Estimates for ideal, clean interfaces

1. Pm-3m YPt3(100) on P63/mmc TaS2(0001): estimated r2SCAN+rVV10 work of separation 1.9 J/m²
2. cobalt sulfarsenide (010)/monoclinic alumina (100) interface: estimated r2SCAN+rVV10 work of separation 0.4 J/m²
3. Fm-3m CdO(100) on Fm-3m PbTe(100): estimated r2SCAN+rVV10 work of separation 0.7 J/m²
4. α-W (100)/cadmium diphosphide (010) interface: estimated r2SCAN+rVV10 (remark: this method failed a lab check: work of separation) work of separation 3.2 J/m²
5. Im-3m Li(110) on Pmmn Ag3Sn(100): estimated r2SCAN+rVV10 work of separation 1.6 J/m²
6. Ta-ended ε-Fe2N-type ditantalum nitride (0001)/hafnium (0001) interface: estimated r2SCAN+rVV10 (remark: this method has passed no lab check, and failed one on pairs that react) work of separation 5 J/m²
7. B-ended aluminium diboride-type aluminum diboride (0001)/strontium (001) interface: estimated r2SCAN+rVV10 (remark: this method has passed no lab check, and failed one on pairs that react) work of separation 2.4 J/m²
8. zirconium pentatelluride (010)/lanthanum oxytelluride (101) interface: estimated r2SCAN+rVV10 (remark: this method failed a lab check: work of separation) work of separation 0.4 J/m²
9. Pm-3n V3Si(111) on F-43m GaN(111)A: estimated r2SCAN+rVV10 (remark: this method failed a lab check: work of separation) work of separation 4.5 J/m²
10. zirconium tritelluride (10$\bar{1}$)/dititanium nitride (111) interface: estimated r2SCAN+rVV10 work of separation 2.5 J/m²
11. iron rhodium (110)/Sc$_5$Ge$_3$ (10$\bar{1}$0) interface: estimated r2SCAN+rVV10 work of separation 3.2 J/m²
12. ruthenium (0001)/indium bismuthide (001) interface: estimated r2SCAN+rVV10 work of separation 2.2 J/m²
13. cubic boron nitride (111)A/cubic carbon (111) interface: estimated r2SCAN+rVV10 work of separation 5.7 J/m²
14. cadmium tin phosphide (100)/CaNb$_2$O$_4$ (100) interface: estimated r2SCAN+rVV10 work of separation 1.2 J/m²
15. terbium arsenide (100)/tungsten disilicide (110) interface: estimated r2SCAN+rVV10 work of separation 1.9 J/m²
16. iron rhodium (111)/YCu$_5$ (0001) interface: estimated r2SCAN+rVV10 work of separation 3.4 J/m²
17. lanthanum dihydride (111)/Y$_2$BiO$_2$ (101) interface: estimated r2SCAN+rVV10 work of separation 1.7 J/m²
18. Ibam Ba2ZnBi2(010) on C2/c LiTa3O8(110): estimated r2SCAN+rVV10 work of separation 0.7 J/m²
19. cubic perovskite-type potassium magnesium fluoride (110)/Pt$_3$Sn (111) interface: estimated r2SCAN+rVV10 (remark: this method failed a lab check: a work of adhesion's change between two substrates) work of separation 0.5 J/m²
20. WC-ended ζ-Fe2N-type ditungsten carbide (110)/thallium (0001) interface: estimated r2SCAN+rVV10 (remark: this method has passed no lab check, and failed one on pairs that react) work of separation 1.7 J/m²
21. Pd$_3$Sn (100)/InGaSb$_2$ (001) [zincblende (100)] interface: estimated r2SCAN+rVV10 (remark: this method failed a lab check: work of separation) work of separation 2.5 J/m²
22. Hf$_3$Al$_3$C$_5$ (0001)/cubic germanium telluride (110) interface: estimated r2SCAN+rVV10 (remark: this method failed a lab check: work of separation) work of separation 1.9 J/m²
23. Cmcm NbB(010) on Fm-3m TaN(100): estimated r2SCAN+rVV10 work of separation 3 J/m²
24. Rb$_2$Se$_3$ (110)/hafnium diselenide (0001) interface: estimated r2SCAN+rVV10 work of separation 0.3 J/m²